ML-HSE gives MoAgF$_{6}$ in C2/m, no. 12 a refractive index of 1.565.